These calculated values have been blurred a little, so none is exact

Within approximate HSE06, a C monovacancy adjacent to a Ti substitutional on Si (V_C–Ti_Si) in 4H-SiC is found to have an E_bind (Ti_Si (q = 0) + V_C (q = -1) ⇌ (Ti_Si-V_C) (q = -1), positive = bound) of 2.36 eV.